Estimated by a model fitted to DFT

## polar orthorhombic HfO2, Mo_Hf-Ta_Hf pair
estimated HSE06 results
binding energy (positive if they attract) (Mo_Hf(+1) + Ta_Hf(+1) → Mo_Hf–Ta_Hf(+2)): 0.01 eV

## 4H-SiC, Al on Si's site next to Cl on C's site
estimated HSE06 results
remark: shallow levels aren't counted
transition level above valence band (-1/-2): 3.14 eV

## GaN, vanadium at an interstitial site complexed with a P dopant on a N site
surrogate HSE06 hybrid DFT results
binding energy (positive if they attract) (P_N(0) + vanadium_i(0) → P_N–vanadium_i(0)): 0.41 eV

## molybdenite (MoS2) (P63/mmc), O_S-Be_i pair
ML-HSE06 results
charge-conserving binding energy for O_S(0) + Be_i(+2) → O_S–Be_i(+2): 0.39 eV

## Si-I, defect pair of As on a lattice site and the vanadium interstitial
ML-HSE06 hybrid DFT results
pairing energy (Fermi energy at the conduction band edge, positive means attraction): 0.49 eV

## θ-Al2O3, nearest-neighbor pair of substitutional strontium on the aluminum sublattice and a N_O substitution
ML-predicted HSE06 results
remark: shallow levels aren't counted
transition level above valence band (-1/-2): 3.75 eV

## monoclinic ZrO2 (P21/c), F on O's site next to interstitial Cl
estimated HSE06 results
binding energy (positive if they attract) (F_O(+1) + Cl_i(+2) → F_O–Cl_i(+3)): -0.18 eV

## α-quartz SiO2, one P atom in place of a host O atom with substitutional Na on the Si site as its nearest neighbour
ML-HSE06 results
fixed-charge binding energy (q = -2): 3.32 eV